Estimated by a model fitted to DFT

Q: What does ML-predicted r2SCAN+rVV10 give for NiAl(110) on PbF2(111) (fluorite structure) (remark: this method failed a lab check: a work of adhesion's change between two substrates)?
A: The interface separation energy is 1.1 J/m².

Q: What does ML-predicted r2SCAN+rVV10 give for cubic MgAl2O4 (110) on cubic Co3O4 (110)?
A: The work of separation per unit area is 3.2 J/m².

Q: What does ML-predicted r2SCAN+rVV10 give for P6/mmm YCu5(0001) on P-6m2 WC(11-20)?
A: The work of separation per unit area is 3.9 J/m².

Task: estimate the ML-predicted r2SCAN+rVV10 result for cubic AlP (110) on orthorhombic Ca3SiO (001).
Answer: work of separation per unit area 1.1 J/m²

Q: What does ML-predicted r2SCAN+rVV10 give for cubic TiN (100) on trigonal Ag2F (01-11)?
A: The work of separation per unit area is 2 J/m².

Q: What does ML-predicted r2SCAN+rVV10 give for cubic HfMo2 (100) on tetragonal SrZnF4 (001) (remark: this method failed a lab check: work of separation)?
A: The work of separation per unit area is 2 J/m².

Q: What does ML-predicted r2SCAN+rVV10 give for orthorhombic CaAg (010) on cubic InP (110) (remark: this method failed a lab check: work of separation)?
A: The work of separation per unit area is 1.5 J/m².

Q: What does ML-predicted r2SCAN+rVV10 give for cubic Pt (100) on cubic SnTe (110) (remark: this method failed a lab check: work of separation)?
A: The work of separation per unit area is 2.3 J/m².

Task: estimate the ML-predicted r2SCAN+rVV10 result for I4/mcm Ta5Si3(110) on I41md NbP(001).
Answer: work of separation per unit area 4.5 J/m²

Task: estimate the ML-predicted r2SCAN+rVV10 result for La(111) on BN(110) (zinc blende structure) (remark: this method failed its lab check).
Answer: interface separation energy 1.8 J/m²

Q: What does ML-predicted r2SCAN+rVV10 give for hexagonal Ta2GaC (0001) on tetragonal Hf2Ge (112)?
A: The work of separation per unit area is 4.4 J/m².

Q: What does ML-predicted r2SCAN+rVV10 give for orthorhombic ZrGe2 (010) on cubic CsPbCl3 (100) (remark: this method failed a lab check: work of separation)?
A: The work of separation per unit area is 0.9 J/m².

Task: estimate the ML-predicted r2SCAN+rVV10 result for orthorhombic Sb2Se3 (101) on rhombohedral KDyS2 (10-14).
Answer: work of separation per unit area 0.4 J/m²

Q: What does ML-predicted r2SCAN+rVV10 give for Im-3m W(110) on Fd-3m HfMo2(110)?
A: The work of separation per unit area is 5.4 J/m².

Task: estimate the ML-predicted r2SCAN+rVV10 result for Al (111) on an antifluorite-structured Na2O (110) substrate (remark: this method failed a lab check: a work of adhesion's change between two substrates).
Answer: interface separation energy 1.4 J/m²

Task: estimate the ML-predicted r2SCAN+rVV10 result for orthorhombic HfGe2 (010) on rhombohedral PdCoO2 (01-12).
Answer: work of separation per unit area 3 J/m²

Task: estimate the ML-predicted r2SCAN+rVV10 result for tetragonal CrO2 (110) on trigonal Mg3Sb2 (10-11) (remark: this method failed a lab check: work of separation).
Answer: work of separation per unit area 1.2 J/m²

Task: estimate the ML-predicted r2SCAN+rVV10 result for tetragonal Sn (100) on tetragonal CdZnTe2 (112) [zincblende (110)] (remark: this method failed a lab check: work of separation).
Answer: work of separation per unit area 0.5 J/m²

Task: estimate the ML-predicted r2SCAN+rVV10 result for F-43m NbFeSb(110) on I4/mmm Rb2HgO2(001).
Answer: work of separation per unit area 0.3 J/m²

Q: What does ML-predicted r2SCAN+rVV10 give for cubic YB6 (111) on rhombohedral IrF3 (0001) (remark: this method failed a lab check: work of separation)?
A: The work of separation per unit area is 3 J/m².

Task: estimate the ML-predicted r2SCAN+rVV10 result for orthorhombic Mo2C (101) on cubic ScS (100).
Answer: work of separation per unit area 2.8 J/m²

Q: What does ML-predicted r2SCAN+rVV10 give for Pa-3 PdAs2(100) on P4/mmm CuAu(101)?
A: The work of separation per unit area is 1.8 J/m².

Q: What does ML-predicted r2SCAN+rVV10 give for cubic AlSb (111)B on rhombohedral NiTiO3 (0001)?
A: The work of separation per unit area is 1.8 J/m².

Task: estimate the ML-predicted r2SCAN+rVV10 result for tetragonal NbP (101) on hexagonal WC (10-10).
Answer: work of separation per unit area 3.5 J/m²